Estimated by a model fitted to DFT

[estimated r²SCAN+rVV10] Pm-3m ThRh3(110) on I-42d ZnSnP2(110) (remark: this method failed a lab check: work of separation): work of separation = 3.89 J m-2
[estimated r²SCAN+rVV10] cubic LaCd(111) on an α-Ti3AlC2(0001) substrate: work of separation = 2.58 J m-2
[estimated r²SCAN+rVV10] rhombohedral BaGeF6(11-20) on an orthorhombic CaSO4(001) substrate: work of separation = 0.41 J m-2
[estimated r²SCAN+rVV10] Os(0001) deposited on Y2SiO5(001) (X2 oxyorthosilicate structure) (remark: this method failed a lab check: a work of adhesion's change between two substrates): work of separation = 1.13 J m-2
[estimated r²SCAN+rVV10] Fm-3m PtSn2(111) on P63/mmc Ta4AlC3(0001): work of separation = 2.62 J m-2
[estimated r²SCAN+rVV10] cubic CeO2(111) on a cubic Sc2O3(110) substrate: work of separation = 1.13 J m-2
[estimated r²SCAN+rVV10] R-3 CaPtF6(01-12) on Pnma InSbS3(001): work of separation = 0.23 J m-2
[estimated r²SCAN+rVV10] Pd(111) deposited on TiAl-terminated Ti3AlN(001) (antiperovskite structure) (remark: this method has passed no lab check, and failed one on pairs that react): work of separation = 4.57 J m-2
[estimated r²SCAN+rVV10] P-3m1 Ti2O(01-11) on P42/mnm MoO2(101): work of separation = 3.24 J m-2
[estimated r²SCAN+rVV10] tetragonal CdSnP2(110) on a tetragonal Si3Ge(210) [diamond structure (310)] substrate: work of separation = 1.97 J m-2
[estimated r²SCAN+rVV10] B2 PrHg(111) on a pyrite-type PdSb2(111) substrate: work of separation = 2.65 J m-2
[estimated r²SCAN+rVV10] AlB2-type YbSi2(11-21) on an orthorhombic SiS2(010) substrate (remark: this method failed a lab check: work of separation): work of separation = 0.53 J m-2
[estimated r²SCAN+rVV10] tetragonal NbAs(001) on a trirutile ZnSb2O6(100) substrate (remark: this method failed a lab check: work of separation): work of separation = 4.31 J m-2
[estimated r²SCAN+rVV10] cubic CdS(110) on a tetragonal PbTiO3(100) substrate: work of separation = 0.77 J m-2
[estimated r²SCAN+rVV10] trigonal SnSe2(0001) on a zircon-type HfSiO4(101) substrate: work of separation = 0.5 J m-2
[estimated r²SCAN+rVV10] chalcopyrite MgGeAs2(001) on a cubic ZnTe(100) substrate: work of separation = 1.37 J m-2
[estimated r²SCAN+rVV10] hexagonal Co(10-11) on a cubic GaN(110) substrate (remark: this method failed a lab check: work of separation): work of separation = 2.79 J m-2
[estimated r²SCAN+rVV10] Ce(001) on SnO2(110) (rutile structure) (remark: this method failed a lab check: a work of adhesion's change between two substrates): work of separation = 3.27 J m-2
[estimated r²SCAN+rVV10] rhombohedral RbTmO2(0001) on an orthorhombic BiTaO4(010) substrate: work of separation = 0.73 J m-2
[estimated r²SCAN+rVV10] trigonal Sc2C(0001) on a hexagonal VB2(10-12) substrate: work of separation = 3.38 J m-2
[estimated r²SCAN+rVV10] P-3m1 Ac2O3(0001) on P-6m2 InSe(0001): work of separation = 0.83 J m-2
[estimated r²SCAN+rVV10] α-V3S(110) on an orthorhombic SrSi6N8(100) substrate (remark: this method failed a lab check: work of separation): work of separation = 2.55 J m-2
[estimated r²SCAN+rVV10] orthorhombic Ag5SbS4(010) on a rhombohedral RbDyS2(10-14) substrate: work of separation = 0.62 J m-2
[estimated r²SCAN+rVV10] P6/mmm TaB2(10-11) on Pm-3m YbHg(110): work of separation = 2.34 J m-2